Approximate values from a learned model for known or invented materials (not simulated directly)

- Ba7Sr3Si8 [R3]: ML-r2SCAN predicted VBM–CBM gap 0.04 eV